Within ML-r²SCAN+rVV10 with HSE06 band edges, PbSe(100) [Fm-3m] grown on P(010) [Cmce] is found to have a barrier height for holes going from the film to the substrate of -0.04 eV. SnS2(0001) [P-3m1] grown on NaHoS2(0001) [R-3m] was studied in ML-r²SCAN+rVV10 with HSE06 band edges (remark: 4f levels left out), where its barrier height for holes going from the film to the substrate equals -1.85 eV. P42/mnm SnO2(110) on R-3m KDyS2(10-14) was studied in ML-r²SCAN+rVV10 with HSE06 band edges (remark: 4f levels left out), where its barrier height for holes going from the film to the substrate equals -2.20 eV. Within ML-r²SCAN+rVV10 with HSE06 band edges, Ga2AsP(100) [P-4m2] [zincblende (110)] grown on Al2O3(11-23) [R-3c], fit 2 is found to have a barrier height for holes going from the film to the substrate of 3.32 eV. BeTe(110) [F-43m] grown on AgScO2(0001) [R-3m] was studied in ML-r²SCAN+rVV10 with HSE06 band edges, where its barrier height for holes going from the film to the substrate equals 0.11 eV. Within ML-r²SCAN+rVV10 with HSE06 band edges, Sr2Ge(001) [Pnma] grown on Si3N4(10-10) [P31c] is found to have a barrier height for holes going from the film to the substrate of 2.64 eV. Within ML-r²SCAN+rVV10 with HSE06 band edges, BaF2(110) [Fm-3m] grown on ZnTe(100) [F-43m] is found to have a barrier height for holes going from the film to the substrate of -5.17 eV. Within ML-r²SCAN+rVV10 with HSE06 band edges, BaO(100) [Fm-3m] grown on BaMg2Bi2(0001) [P-3m1] is found to have a barrier height for holes going from the film to the substrate of -2.94 eV. Rb2PtCl6(111) [Fm-3m] grown on NbBO4(110) [I41/amd] was studied in ML-r²SCAN+rVV10 with HSE06 band edges, where its barrier height for holes going from the film to the substrate equals 1.62 eV. Within ML-r²SCAN+rVV10 with HSE06 band edges, LaCuOS(102) [P4/nmm] grown on Si3N4(10-10) [P31c] is found to have a barrier height for holes going from the film to the substrate of 1.33 eV. CdS(10-10) [P63mc] grown on RbSmO2(0001) [R-3m], fit 2 was studied in ML-r²SCAN+rVV10 with HSE06 band edges (remark: 4f levels left out), where its barrier height for holes going from the film to the substrate equals -1.88 eV. TaBO4(110) [I41/amd] grown on LaAsTe(101) [Pnma] was studied in ML-r²SCAN+rVV10 with HSE06 band edges, where its barrier height for holes going from the film to the substrate equals -4.51 eV.